ML estimates for real and hypothetical materials (not simulated directly):

Within ML-r²SCAN, SrYCuS3 (Cmcm, no. 63) (temperature: 300) is found to have a Tr(κL)/3 of the isotopically pure material at 300 K (BTE, r2SCAN functional) of 2.30 W m⁻¹ K⁻¹. CaLu2O4 (Fd-3m) (at 300 K) was studied in ML-r²SCAN, where its kL (no isotope scattering) equals 15.2 W m⁻¹ K⁻¹.